| formula | space group | functional | universal anisotropy index (5G_V/G_R + K_V/K_R − 6) |
|---|---|---|---|
| Ba6NiHf2Pt | R3, rhombohedral | ML-r2SCAN | 0.42 |
| Fr3RbDySc3Zn4O12 | P2_1/m, monoclinic | ML-r2SCAN+rVV10 | 1.09 |
| Pt8Sb2As | C2/m, monoclinic | ML-r2SCAN | 1.37 |
| NaTl2BiF6 | P2_1/c, monoclinic | ML-r2SCAN | 0.44 |
| La2Sb4Ni5 | Fmmm, orthorhombic | ML-r2SCAN | 0.42 |
| Sr4AlTaO8 | Cmmm, orthorhombic | ML-r2SCAN | 0.106 |
| Mg2TeS | I-42d, tetragonal | ML-r2SCAN+rVV10 | 1.17 |
| Ta3Br7 | Cmce | ML-r2SCAN+rVV10 | 1.09 |
| ScHf8TiN12 | P-1, triclinic | ML-r2SCAN | 0.130 |
| RbDyCdTe3 | C2/c, monoclinic | ML-r2SCAN+rVV10 | 1.20 |
| CdAu3H2 | Cmmm, orthorhombic | ML-r2SCAN | 3.0 |
| GeBa2 | Cmcm, orthorhombic | ML-r2SCAN | 0.63 |
| B9H11N3O2 | Cc, monoclinic | ML-r2SCAN+rVV10 | 2.21 |
| CH8BLiAs2O | P2_1/c, monoclinic | ML-r2SCAN+rVV10 | 1.11 |
| Ca2Rh4Ga3Ge | P-4m2 | ML-r2SCAN | 0.282 |
| Ti7NbFe8Ni16 | P-6m2, hexagonal | ML-r2SCAN | 0.246 |
| ClF4 | Fdd2, orthorhombic | ML-r2SCAN | 1.54 |
| Ti4NbPd3 | P4/mmm, tetragonal | ML-r2SCAN | 1.97 |
| Ba2OsPt9 | P4/mmm, tetragonal | ML-r2SCAN | 0.34 |
| NiFAl4 | C2/m, monoclinic | ML-r2SCAN | 0.95 |
| YZrMnRh | P4mm | ML-r2SCAN | 0.227 |
| Zn2In3Ni4 | P6_3/mmc, hexagonal | ML-r2SCAN | 0.256 |
| calcium selenate | Cmcm, orthorhombic | ML-r2SCAN | 1.69 |
| Al3GaAsP3O16 | P1, triclinic | ML-r2SCAN | 1.03 |